Estimates for ideal, clean interfaces

| crystal | functional | remark | work of separation [J/m²] |
|---|---|---|---|
| tetragonal TiGa3(001)/tetragonal Hf3Ge(100) | ML-predicted r2SCAN+rVV10 | - | 3.25 |
| bcc V(111)/cubic YZn(100) | ML-predicted r2SCAN+rVV10 | - | 3.69 |
| cubic LaRu2(111)/CsCl-type NdZn(110) | ML-predicted r2SCAN+rVV10 | - | 2.43 |
| cubic Laves phase YNi2(110)/orthorhombic Pt2Ge3(100) | ML-predicted r2SCAN+rVV10 | - | 3.5 |
| antifluorite Rh2P(111)/cubic Ir(111) | ML-predicted r2SCAN+rVV10 | - | 3.59 |
| cubic NiMnSb(110)/cubic TiN(100) | ML-predicted r2SCAN+rVV10 | - | 1.69 |
| trigonal HfS2(0001)/β-PbF2(111) | ML-predicted r2SCAN+rVV10 | - | 0.28 |
| rhombohedral BaTiF6(01-12)/ferroelectric orthorhombic ZrO2(100) | ML-predicted r2SCAN+rVV10 | - | 1.34 |
| hexagonal Pt2Si3(0001)/cubic PbTe(100) | ML-predicted r2SCAN+rVV10 | this method failed a lab check: work of separation | 1.26 |
| cubic K2SiF6(111)/TiO2(110) (P4_2/mnm) | ML-predicted r2SCAN+rVV10 | - | 0.23 |
| bcc Nb(110)/cubic BaMoO3(100) | ML-predicted r2SCAN+rVV10 | - | 3.54 |
| orthorhombic SrNbO3(100)/cubic SrTiO3(110) | ML-predicted r2SCAN+rVV10 | this method failed a lab check: work of separation | 3.11 |